Approximate values from a learned model for possibly hypothetical materials (not simulated directly):

* RbSbSe2 (Pnma), interstitial Sb, in the growth that favours it most: ML-r²SCAN+rVV10 with HSE06 band edges (remark: further charges may be stable) formation energy ΔE_f with the Fermi level at the center of the bandgap 1.70 eV
* monoclinic SnAuHgRbTe₄ (C2, No. 5), gold-site vacancy, defect formation energy minimized over growth conditions: ML-r²SCAN with HSE06 band edges (remark: further charges may be stable) formation energy ΔE_f with the Fermi level at the center of the bandgap 0.48 eV
* Bi3Al5O12 (Ia-3d), N on O's site, in the growth that favours it most: ML-r²SCAN with HSE06 band edges (remark: further charges may be stable) formation energy ΔE_f with the Fermi level at the center of the bandgap 2.59 eV
* tetragonal UMn₂Na₃Se₆ (P-42₁c, No. 114), uranium-site vacancy, defect formation energy minimized over growth conditions: ML-r²SCAN with HSE06 band edges (remark: further charges may be stable) formation energy ΔE_f with the Fermi level at the center of the bandgap 1.94 eV
* Sn2O(GeO4) (P-421c), Al on Sn's site, in the growth that favours it most: ML-r²SCAN with HSE06 band edges (remark: further charges may be stable) formation energy ΔE_f with the Fermi level at the center of the bandgap 1.08 eV
* orthorhombic MoWO₆ (Amm2, No. 38), sulfur replacing oxygen: an ML model of the study of a defect (r²SCAN, against HSE06's band edges) (remark: further charges may be stable) ΔE_f of the defect at midgap under optimal growth conditions for its formation 1.17 eV
* orthorhombic Ba₂YC₂O₆F₃ (Pbcn, No. 60), barium on the yttrium site, defect formation energy minimized over growth conditions: ML-r²SCAN with HSE06 band edges (remark: further charges may be stable) formation energy ΔE_f with the Fermi level at the center of the bandgap -0.22 eV
* triclinic Na₂KP₃O₉ (P-1, No. 2), praseodymium replacing sodium, defect formation energy minimized over growth conditions: ML-r²SCAN with HSE06 band edges (remark: further charges may be stable) formation energy ΔE_f with the Fermi level at the center of the bandgap 1.64 eV
* Ca2CdO3 (Fddd), Cd on Ca's site, in the growth that favours it most: ML-r²SCAN with HSE06 band edges (remark: further charges may be stable) formation energy ΔE_f with the Fermi level at the center of the bandgap 0.10 eV
* rhombohedral TiZrZn₂O₆ (R3m, No. 160), iridium replacing zirconium, defect formation energy minimized over growth conditions: ML-r²SCAN with HSE06 band edges (remark: further charges may be stable) formation energy ΔE_f with the Fermi level at the center of the bandgap 0.91 eV
* tetragonal CaSrO₂ (I4₁/amd, No. 141), strontium on the calcium site, defect formation energy minimized over growth conditions: ML-r²SCAN with HSE06 band edges (remark: further charges may be stable) formation energy ΔE_f with the Fermi level at the center of the bandgap -0.03 eV
* tetragonal ZnCd₃Te₄ (I-42m, No. 121), germanium replacing tellurium, defect formation energy minimized over growth conditions: ML-r²SCAN+rVV10 with HSE06 band edges (remark: further charges may be stable) formation energy ΔE_f with the Fermi level at the center of the bandgap 1.97 eV
* barytocalcite barium calcium carbonate, strontium replacing barium, defect formation energy minimized over growth conditions: ML-r²SCAN with HSE06 band edges (remark: further charges may be stable) formation energy ΔE_f with the Fermi level at the center of the bandgap 0.24 eV
* rhombohedral Ga₄CdP₄S (R3m, No. 160), sulfur on the phosphorus site, defect formation energy minimized over growth conditions: ML-r²SCAN with HSE06 band edges (remark: further charges may be stable) formation energy ΔE_f with the Fermi level at the center of the bandgap 0.28 eV
* rhombohedral ScSbSe₃ (R3m, No. 160), scandium-site vacancy, defect formation energy minimized over growth conditions: ML-r²SCAN+rVV10 with HSE06 band edges (remark: further charges may be stable) formation energy ΔE_f with the Fermi level at the center of the bandgap -0.42 eV
* trigonal Hf₂SiN₄ (P-3m1, No. 164), tantalum replacing hafnium: an ML model of the study of a defect (r²SCAN, against HSE06's band edges, with one trapped carrier's self-interaction removed) (remark: further charges may be stable) ΔE_f of the defect at midgap under optimal growth conditions for its formation 0.06 eV